* SrZr₄(SbO₄)₆ (space group R3̄), antisite antimony on the zirconium sublattice, growth conditions most conducive to defect formation: ML-r2SCAN with HSE06 band edges (remark: further charges may be stable) energy of defect formation with the Fermi level at the gap centre -0.52 eV
* HfNb7Fe7Si27 (space group P-6m2): ML-r²SCAN shear modulus 136 GPa
* Ni₂CuC₂ (space group R3̄m): ML-r²SCAN ΔH_f 0.23 eV per atom
* glassy C-P-N (34 at.% P and 16 at.% N, balance C, density 2.510 g/cm³): ML-r2SCAN+rVV10 (remark: a learned potential made the glass) energy of formation ΔE_f 0.14 eV per atom
* Lu₂O₂Te (space group Pc): ML-r²SCAN K_0 93 GPa
* YbGd₂S₆ (space group C2/m), (100) surface plane: ML-r²SCAN workfunction 5.87 eV
* Ag2ZnSiTe4 (space group I-42m), Si vacancy, in the growth that favours it most: ML-r2SCAN+rVV10 with HSE06 band edges (remark: further charges may be stable) energy of defect formation with the Fermi level at the gap centre 1.84 eV
* Ac₃As₂Se (space group Immm): ML-r2SCAN+rVV10 ΔH_f -1.98 eV per atom
* BaHfZnAs3 (space group P21/m): ML-HSE predicted band gap 0.00 eV
* interface between Ca₅Si₃ and 6H-SiC(0001): ML-r2SCAN with HSE06 band edges (remark: this method failed a lab check) n-type Schottky barrier 0.88 eV
* NbN(100)/SnSe₂ monolayer: ML-r2SCAN+rVV10 with HSE06 band edges (remark: this method failed a lab check) n-type Schottky barrier 0.02 eV
* glassy zirconium germanium strontium oxide (Zr₀.₅₈Ge₀.₃₁Sr₀.₁₁O₁.₈₉): ML-r2SCAN+rVV10 (remark: a learned potential made the glass) energy of formation ΔE_f -3.03 eV per atom
* Sc₆FeTe₂ (space group P6̄2m): ML-r2SCAN+rVV10 (remark: without LO-TO splitting) ω_max(Γ) 260 cm^-1
* Ho₄RhCd (space group F4̄3m): ML-r²SCAN unscreened plasma frequency 1.55 eV
* Sr₂ZnSbN (space group P4/mmm), (001) surface plane: ML-r²SCAN workfunction 3.43 eV
* stack of two LaSe₂S monolayers: ML-r2SCAN+rVV10 (remark: this method failed a lab check) work of separation W_sep 0.364 J/m²
* SrSn₀.₂₅Ti₀.₇₅O₃–PbHfO₃ heterointerface, (001) orientation, at the in-plane lattice constant of GdScO₃: an ML model of a dielectric-dependent hybrid + SOC (remark: this method failed a lab check) conduction band offset of PbHfO₃ with respect to SrSn₀.₂₅Ti₀.₇₅O₃ 0.33 eV
* BaAlInTe₄ (space group I2₁3): ML-r2SCAN+rVV10 electron effective mass 0.42 m0
* glassy S-Se-Ge (17 at.% Se and 4 at.% Ge, balance S): ML-r2SCAN with HSE06's shift (remark: a learned potential made the glass; this method failed a lab check) predicted Tauc gap energy E_T 2.21 eV
* In₀.₁₂₅Ga₀.₈₇₅As–Al₀.₇₅Ga₀.₂₅As₀.₄₃₇₅Sb₀.₅₆₂₅ heterointerface, (001) orientation, at the in-plane lattice constant of GaAs: ML-HSE06 + SOC (remark: this method failed a lab check) valence band offset of In₀.₁₂₅Ga₀.₈₇₅As with respect to Al₀.₇₅Ga₀.₂₅As₀.₄₃₇₅Sb₀.₅₆₂₅ -0.36 eV
* Mo2B on Si(110), with segregated C: ML-r2SCAN with HSE06 band edges (remark: this method failed a lab check) n-type Schottky barrier 0.51 eV
* Cs₄RhSiBiAs₂ (space group P2₁), temperature: 300: ML-r²SCAN average lattice thermal conductivity κ_L at 300 K without isotope scattering (Boltzmann transport equation, r2SCAN) 0.273 W/(m·K)
* I4/mmm Ba4Sb2O(101) on P-4m2 AlGaAs2(100) [zincblende (110)]: ML-r2SCAN+rVV10 with HSE06 band edges valence band offset of Ba₄Sb₂O with respect to AlGaAs₂ 0.68 eV
* Ba₂HfTa₂O₆(ScO₃)₂ (space group R3̄): ML-r2SCANh (remark: without LO-TO splitting) ω_max(Γ) 854 cm^-1